{"formula": "monoclinic Ba1 Cl6 Cs2 Pb1", "sg": "No. 14", "xc": "ML-r2SCAN+rVV10", "electron effective mass m* [m0]": 1.0}
{"formula": "hexagonal Pd1 Sb1 Y1", "sg": "No. 186", "xc": "ML-r2SCAN", "formation enthalpy [eV atom⁻¹]": -1.2}
{"formula": "Pd12AgSn3", "sg": "P4/mmm", "case": "Ag and Pd on each other's sites, charge: 0", "xc": "ML-r2SCAN", "antisite pair formation energy (nearby sites) [eV]": -0.1}
{"formula": "monoclinic Cd1 Cu2 S3 Si1 Sn1", "sg": "No. 8", "xc": "ML-GW (G0W0 from HSE06)", "estimated Eg [eV]": 1.4}
{"formula": "hexagonal Hf5 Sn3 (10-11)", "sg": "No. 193", "xc": "ML-r2SCAN", "E_surf [J/m²]": 1.7}
{"formula": "amorphous Si23As4Te44S29", "xc": "ML-HSE06", "remark": "a learned potential made the glass", "estimated bandgap without tail states [eV]": 2.0}
{"formula": "orthorhombic B1 Ca1 Ru2 Ti5 Zn3", "sg": "No. 62", "case": "neutral boron-site vacancy, B-rich limit", "xc": "ML-r2SCAN", "defect formation enthalpy ΔHf [eV]": 2.2}
{"formula": "Ti2Cu2Zn3", "sg": "P-4m2", "xc": "ML-r2SCAN, quasi-harmonic to first order", "mean linear thermal expansion coefficient at 300 K from r2SCAN [ppm/K]": 13}
{"formula": "Zr2Ta3Ti2P5", "sg": "C2221", "case": "(011) surface", "xc": "ML-r2SCAN", "E_surf [J/m²]": 2.0}
{"formula": "monoclinic Cu1 Ga1 S1 Te1", "sg": "No. 9", "case": "substitutional magnesium impurity at the gallium site", "xc": "ML-r2SCAN with HSE06 band edges", "remark": "further charges may be stable", "(-1/0) defect level above the top of the valence band [eV]": 0.0}
{"formula": "AgRu2(Ta2O7)2", "sg": "P-1", "xc": "ML-PBEsol+U", "remark": "without LO-TO splitting", "highest phonon wavenumber at q = 0 (without LO–TO splitting) [cm⁻¹]": 862}
{"formula": "triclinic Cs4 Ge8 Sn1", "sg": "No. 1", "xc": "ML-r2SCAN", "estimated Eg [eV]": 1.8}
{"formula": "tetragonal Cs1 S4 Sm1", "sg": "No. 125", "xc": "ML-r2SCAN+rVV10", "remark": "4f levels left out", "estimated Eg [eV]": 1.4}
{"formula": "CdF2(110)/LaBO3(100) interface, fit 2", "xc": "ML-r2SCAN+rVV10", "remark": "this method failed a lab check", "work of separation per unit area [J/m²]": 1.5}
{"formula": "As2TeO5", "sg": "P21/m", "case": "(100) surface", "xc": "ML-r2SCAN+rVV10", "VBM depth below vacuum [eV]": 6.3}
{"formula": "orthorhombic Bi2 Ca9 Te6", "sg": "No. 36", "xc": "ML-r2SCAN+rVV10", "effective mass (holes) [m0]": 0.7}